Machine-learning estimates, not calculations

At the ML-r2SCAN+rVV10 level, Os(0001) grown on Nb<sub>5</sub>N<sub>6</sub>(0001) shows an interfacial work of separation of 2.74 J/m^2.